Within ML-r2SCAN, La2Ni3AuGe4 (P-4m2) is found to have a real dielectric function ε1(633 nm) of 0.2.